Neural-network predictions:

[ML-r2SCAN+rVV10] Eu2Mg12Se7O14 (R-3): shear modulus = 51 GPa
[ML-r²SCAN] Ta2VB4 (P63/m): shear modulus = 229 GPa